Estimates, from a fitted model

For each compound: ML-estimated static relative permittivity; ML-estimated high-frequency dielectric constant; ML-estimated energy gap [electronvolts]
BaMnFe₂S₆ (P2₁/c), 14 7.3 0.80
NbLuCa₄O₈, 19 3.89 4.21
Ca₂S₅Te, 14 6.2 1.99
Zn₂YbNbSm₀.₀₁₂₆Ce₀.₀₀₅₄O₆.₀₃₆, 20 4.13 3.49
Mg3H14N2Se3O16, 5.8 2.62 5.38
Se₂Bi₂O, 150 19.9 0.64
TiCe₃O₈, 27 5.5 2.94
CaW0.02Mo0.98O4, 10 3.79 4.44
Ba₂InNbMo₀.₀₁Re₀.₀₁O₆.₀₆, 32 4.57 3.37
Ni3Te2Mo4O19, 12 4.67 2.72
FeTaSrO₅, 28 4.51 2.26
RuMgBa₃Se₆, 13 7.1 0.77
Ca4NdAl3O10 (Cm), 13 3.25 6.15
Al₂Cu₀.₅₈Zn₀.₄₂O₄, 9 3.27 3.13
Ba₂YNbCe₀.₀₁₅₈Sm₀.₀₀₀₂O₆.₀₃₂, 43 4.45 3.81
Sr2Ho0.94Dy0.06NbCe0.018O6.04, 29 4.19 3.90
Ni₃As₂Se₈, 15 12.5 0.72
PbTi₂BaO₆, 330 5.8 3.37
VO₂H, 12 4.60 1.52
Al₃SmCa₄O₁₀, 13 3.18 6.20
Al₆Pr₂H₆O₁₅, 11 3.17 6.15
PtCdNd₂O₆, 18 5.1 2.27
BaH₉NF₆, 5.9 2.02 8.33
Mg(PS₃)₂·2H₂O, 5.7 3.53 4.21
Rb₂Ba₃As₄O₁₄, 9 2.79 4.72
MoMgCa₂O₆, 20 4.34 2.75
BiAsTeSe2, 140 29.8 0.34
Mo₇Zr₃YbIO₂₈, 11 3.72 2.33
Cd₂GdK₂Cl₉, 7.2 2.94 4.70
Ta₃TbBa₃O₁₂, 29 4.16 4.24
Mo₂LiK₃H₁₂O₁₄ (R3c), 6.0 2.57 4.22
PbK₂Br₄, 14 3.53 3.32